- Al3CaYSi2 (space group Cm): ML-DFT-r2SCAN interband ε2 (1 eV) 31.1
- Mg8CuAg2 (space group I-4m2): ML-DFT-r2SCAN interband ε2 (1 eV) 35.5
- TcTi2As2 (space group P-1): ML-DFT-r2SCAN interband ε2 (1 eV) 35.1
- NiPd3Zr4 (space group Pm): ML-DFT-r2SCAN interband ε2 (1 eV) 38.4
- TiNi2GePd5 (space group I-43m): ML-DFT-r2SCAN interband ε2 (1 eV) 47.9
- Zn2AuCa8 (space group C2/m): ML-DFT-r2SCAN interband ε2 (1 eV) 27.3
- Cu2HfSi2 (space group P4/nmm): ML-DFT-r2SCAN interband ε2 (1 eV) 35.8
- Pt6RhY4Ge6 (space group Im-3m): ML-DFT-r2SCAN interband ε2 (1 eV) 23.6